Rough figures, taken from calculations and perturbed at random.

Approximate r2SCAN predicts the 3D migration energy E_m (upper bound) for diffusion of Ge-site Ta via Ge vacancies in rutile germanium dioxide (triply negative) to be 4.1 eV.
For the 3D migration energy E_m (upper bound) of migration of the Sb interstitial in zircon-type hafnium silicate (triply positive), approximate r2SCAN yields 2.55 eV.
The approximate r2SCAN data give the 3D migration energy E_m (upper bound) for migration of the Ru interstitial in 4H-silicon carbide (net charge 0) as 3.19 eV.
System: migration of the Al interstitial in zircon-type hafnium silicate (triply positive); functional: approximate r2SCAN; 3D migration energy E_m (upper bound): 2.09 eV.
As for migration of the Ta interstitial in wurtzite gallium nitride (triply positive) (remark: In r2SCAN a form with the displaced host atom further from the guest, or the host further rearranged, lies up to 0.2 eV below the lowest compact form), the 3D migration energy E_m (upper bound) with approximate r2SCAN comes out at about 1.64 eV.
Density functional theory with approximate r2SCAN puts the upper limit of the migration energy within the (0 1 0) plane for P migration by the interstitial mechanism in HfZrO4 (Pc, ordered ferroelectric, charge -1) at 0.85 eV.
Density functional theory with approximate r2SCAN puts the 3D migration energy E_m (upper bound) for O migration by the interstitial mechanism in GaN (P63mc, wurtzite, charge 0) at about 1.49 eV.
The 3D migration energy E_m (upper bound) that approximate r2SCAN assigns to diffusion of Al-site Be via Al vacancies in wurtzite aluminum nitride (net charge -4) (remark: The guest and the vacancy have formal charges of one sign, so they may repel, and be kept together only by the definition) is about 2.06 eV.
At the approximate r2SCAN level, the 3D migration energy E_m (upper bound) for diffusion of Hf-site In via Hf vacancies in monoclinic hafnium oxide (net charge -5) (remark: The guest and the vacancy have formal charges of one sign, so they may repel, and be kept together only by the definition) is about 3.82 eV.
[approximate r2SCAN] The 3D migration energy E_m (upper bound) for migration of the H interstitial in ordered ferroelectric HZO (singly negative) is 1.95 eV.
The approximate r2SCAN 3D migration energy E_m (upper bound) for Ni migration by the interstitial mechanism in YOF (R-3m, rhombohedral, charge 0) is about 1.7 eV.
The entry for migration of the Hf interstitial in monoclinic zirconia (doubly positive) records the approximate r2SCAN upper limit of the migration energy within the (0 1 0) plane as 2.6 eV.
Approximate r2SCAN 3D migration energy E_m (upper bound) for Ar migration by the interstitial mechanism in Al2O3 (C2/m, θ-phase, charge 0): about 2.88 eV.
Note that the approximate r2SCAN 3D migration energy E_m (upper bound) for migration of the Al interstitial in α-quartz silica (triply positive) is 1.69 eV.
In this work, the 3D migration energy E_m (upper bound) for F migration by the interstitial mechanism in TiO2 (P42/mnm, rutile, charge -1) (remark: In r2SCAN a form with the displaced host atom further from the guest, or the host further rearranged, lies up to 0.2 eV below the lowest compact form) at the approximate r2SCAN level is about 0.5 eV.
